Compound & Space group & Method & Result \\
\hline
LaAg$_8$Ga$_4$ & I4/mmm & ML-r2SCAN, from the Fermi surface & mean plasma frequency 4.8 eV \\
Sc$_9$Co$_8$RhSe$_2$S$_8$ & I-4m2 & ML-DFT-r2SCAN & plasma frequency 1.8 eV \\
V$_3$Co$_4$Ga & Aea2 & ML-DFT-r2SCAN & plasma frequency 1.9 eV \\
Ac$_2$NF & R-3m & ML-DFT-r2SCAN & plasma frequency 4.1 eV \\
Ga$_9$SnGe$_2$P$_6$Au$_3$ & P4/mmm & ML-DFT-r2SCAN & plasma frequency 3.4 eV \\
Zr$_2$TiPt$_3$C$_6$ & P2/m & ML-DFT-r2SCAN & plasma energy in r2SCAN 3.7 eV \\
Y$_3$ZrCo$_4$ & Cmmm & ML-r2SCAN+rVV10 & plasma frequency 3.5 eV \\
MgNiVP$_2$ & I-4m2 & ML-DFT-r2SCAN & plasma frequency 2.2 eV \\
PtFeSi & Ima2 & ML-DFT-r2SCAN & plasma frequency 2.0 eV \\
Ag$_5$RuO$_4$ & C2/m & ML-DFT-r2SCAN & plasma frequency 2.0 eV \\
Sr$_2$AgZn & P4/mmm & ML-DFT-r2SCAN & plasma frequency 5.0 eV \\
Mg6AlSi5Ir3Au & Imma & ML-DFT-r2SCAN & plasma frequency 3.4 eV \\
V$_2$Ni$_8$Pd & P-1 & ML-DFT-r2SCAN & plasma frequency 2.6 eV \\
Sc$_2$AgSn$_8$ & P4/mmm & ML-DFT-r2SCAN & plasma frequency 4.9 eV \\
ScRh$_5$Ga$_4$ & P4/mmm & ML-DFT-r2SCAN & plasma frequency 4.0 eV \\
LaAg$_2$Al$_5$ & Immm & ML-DFT-r2SCAN & plasma frequency 4.5 eV \\
Ag$_8$Au & I4/mmm & ML-DFT-r2SCAN & plasma frequency 8.1 eV \\
Hf$_8$Mg$_4$Ti$_3$FeN$_4$ & Pm & ML-DFT-r2SCAN & plasma frequency 2.3 eV \\
Hg$_2$GeSiSb$_4$ & I422 & ML-r2SCAN+rVV10 & plasma frequency 1.5 eV \\
CaRh$_2$IrGa$_4$ & R-3m & ML-DFT-r2SCAN & plasma frequency 4.0 eV \\
ScW6Mo5 & Immm & ML-DFT-r2SCAN & plasma frequency 5.5 eV \\
Ti$_6$PN$_4$ & Cmcm & ML-DFT-r2SCAN & plasma frequency 2.9 eV \\
Ba$_4$Al$_2$Cu$_5$Rh & C2/c & ML-DFT-r2SCAN & plasma frequency 2.3 eV \\
Heusler Pd$_2$MnSn & - & ML-DFT-r2SCAN & plasma frequency 6.8 eV \\